Machine-learning estimates, not calculations

1. hexagonal La2O3, first-neighbour pair formed by the Al-on-La substitution and the Re_La substitutional defect: ML-estimated HSE06 binding energy associated with Al_La(0) + Re_La(+1) → Al_La–Re_La(+1) 0.32 eV
2. cubic CeO2, substitutional Zn on the Ce site as a nearest neighbour of the Al_Ce substitutional defect: ML-HSE06 energy lowering upon pairing, Al_Ce(0) + Zn_Ce(0) → Al_Ce–Zn_Ce(0) 1.18 eV
3. zinc-blende GaP in F-43m, one As atom in place of a host Ga atom as a nearest neighbour of interstitial P: ML-HSE06 fixed-charge binding energy (q = -1) 1.16 eV
4. corundum (Al2O3), B_Al substitution paired with Te in place of one O atom: surrogate HSE06 energy released by the reaction B_Al(+1) + Te_O(+3) → B_Al–Te_O(+4) 2.34 eV
5. wurtzite GaN in P63mc, O atom at an interstitial site beside C on the N site: surrogate HSE06 (remark: shallow levels aren't counted) transition level above valence band (+4/+3) 0.2 eV
6. litharge-type SnO, substitutional P on the Sn site adjacent to one Na atom in place of a host Sn atom: estimated HSE06 binding energy (Fermi level at the valence band's top) 0.58 eV
7. rutile SnO2, Mg on Sn's site next to Mg on Sn's site: ML-HSE06 (remark: shallow levels aren't counted) -1/-2 level, VBM-referenced 1.59 eV
8. diamond-cubic Ge in Fd-3m, C atom at an interstitial site beside B replacing a Ge atom: ML-predicted HSE06 (remark: shallow levels aren't counted) 0/-1 level relative to the VBM 0.52 eV
9. diamond cubic Si in Fd-3m, nearest-neighbour pair of interstitial Co and the Si vacancy: surrogate HSE06 binding energy for all-neutral constituents 2.11 eV
10. monoclinic HfO2 in P21/c, 1NN complex of the K_i defect with interstitial N: surrogate HSE06 binding energy (Fermi level at the host's own trapped hole's level) -0.22 eV
11. zinc-blende GaAs, Hf on Ga's site next to Zn on Ga's site: ML-HSE06 binding energy at E_F = the conduction band's bottom 0.32 eV
12. zinc-blende SiGe, nearest-neighbor pair of Co replacing a Si atom and a Ca atom occupying a Ge site, an ordered alloy: estimated HSE06 (remark: shallow levels aren't counted) thermodynamic charge transition level (-1/-2) from the valence band 0.91 eV